Estimates, from a fitted model

For each compound: ML-estimated melting point [kelvin]; ML-estimated thermal conductivity [W/(m K)]; ML-estimated formation enthalpy [eV per atom]
PrO13: 450 1.47 -0.45
GaInMgS4: 1300 2.06 -1.1
monoclinic MoCa3O6 (space group #14): 2300 2.81 -2.9
NaAlBr4 (sodium aluminum bromide): 500 0.65 -1.6
Ca0.9Sr0.1F2: 1500 5.2 -4.2
Nb4K2O11: 1700 2.17 -2.8
Re3Sc2Ba2H3O17: 1200 1.63 -2.3
IrHf: 3100 41.5 -1.0